| Formula | Symmetry | Case | Method | Result |
|---|---|---|---|---|
| tetragonal Sn3Zn2Ga | No. 123 | - | ML-r2SCAN | G 10.5 GPa |
| tetragonal LaBe2GaSi | No. 107 | - | ML-r2SCAN | bulk modulus K 89 GPa |
| tetragonal strontium orthotitanate (110)/cubic silicon(111) interface | - | - | ML-r²SCAN+rVV10 with HSE06 band edges | band offset VBM(Sr2TiO4) − VBM(Si) -2.95 eV |
| BaGdIn3SiWO12 | P312 | (0001) surface | ML-r2SCAN | E_surf 0.77 J/m² |